compound & symmetry & functional & static dielectric constant \\
\hline
Cu₂La₂O₅ & Pna2₁ & ML-r²SCAN+U, with HSE06's ε∞ & 17 \\
LiCo₂NiO₅ & Fddd & ML-r²SCAN+U and HSE06 & 11 \\
TbNiH₃SeO₇ & Pm3̄ & ML-r²SCAN+U and HSE06 & 9 \\
MnFeO₂ & P6₃/mmc & ML-r²SCAN+U and HSE06 & 18 \\
Zn₂GaCr₃Se₈ & R3̄m & ML-r²SCAN and HSE06 & 13 \\
Na2TiTe3 & Cmm2 & ML-hybrid DFT (HSE06) & 15 \\
K₂Al₂As₂O₇ & P3̄m1 & ML-DFT (r2SCAN) & 6.5 \\
MgCa2P2 & P-3m1 & ML-DFT (r2SCAN) & 17 \\
In₄SnS₄ & Pa3̄ & ML-r²SCAN+rVV10 & 12 \\
Cu(CaN)₂(PN₄)₂·4H₂O & I4/m & ML-r²SCAN+U and HSE06 & 8 \\
Cs2ScF5 & Pnma & ML-r²SCAN+U and HSE06 & 8 \\
HfZr₃Si₄Se₁₆ & P1̄ & ML-r²SCAN and r²SCAN+rVV10 & 12 \\
Y₃Al₃Cr₂O₁₂ & Ia3̄d & ML-r²SCAN+U, with PBEsol+U's ε∞ & 12 \\
MgZnS₂ & Cm & ML-hybrid DFT (HSE06) & 7 \\
CuP2O6 & P-1 & ML-r²SCAN+U, with HSE06's ε∞ & 5.1 \\
BaPbS2 & C2/c & ML-r²SCAN and r²SCAN+rVV10 & 33 \\
NaSc(CO₃)₂ & R3̄ & ML-r²SCAN+U and HSE06 & 8 \\
Pb₂BiVO₆ & Cmc2₁ & ML-DFT (r2SCAN) & 29 \\
Pb2NiCl6 & P21/c & ML-r²SCAN and r²SCAN+rVV10 & 20 \\
RbKNi(CN)₄ & C2/c & ML-DFT (r2SCAN) & 4.8 \\
CaKTeF & P4/nmm & ML-DFT (r2SCAN) & 9 \\
FrRb3Ga2H12 & Pmc21 & ML-DFT (r2SCAN) & 7 \\
Ca₃Ba₂Cu₂As₄ & P3̄m1 & ML-r²SCAN and r²SCAN+rVV10 & 19 \\
CdAl₂Te₄ & I4̄2m & ML-DFT (r2SCAN) & 10 \\